# Machine-learning estimates for possibly hypothetical materials (not calculations)

* Mn₃Ge (space group Pm-3n): ML-DFT-r2SCAN estimated band gap 0.00 eV